Estimates, from a fitted model

# ML-estimated resistivity [μΩ-cm]; ML-estimated compression modulus [gigapascals]; ML-estimated volume per atom [Å³]; ML-estimated Young's modulus [GPa]; ML-estimated melting point [K]
Nb3La0.24In0.76O0.87 106 181 16.64 201 1900
Li4Al3Ge 67 46.2 16.13 82 1100
Lu₃Rh 155 69 24.4 53 1400
YbBiRh 120 102 21.9 89 1500
bismuth antimonide 84 37.0 33.1 46.8 690
Zr₄Ti₂O 88 123 18.50 143 1700
Sn₇Rh₃ 57 123 20.0 146 1300
TiTeGe 75 43.5 20.1 99 1500
CaCo₁.₂₉Ni₀.₁₁₆Pd₀.₄₆₄As₂ 70 77 17.08 106 1400
Ce₂.₈₅Ge₀.₁₅AlSn₀.₉₃₄N₀.₀₂₅ 211 50 29.4 71 1400
AsNi2S2 70 78 15.51 98 1100
Zr0.9Be0.1H1.96 43.9 112 9.02 86 1400
CrCoAsO 355 110 12.40 139 1600
Fe2SnAs2 247 74 16.79 121 1100
EuBi2 98 42.9 31.8 49.2 1100
La₃Ni₂₉Si₄B₁₀ 60 185 11.14 219 1600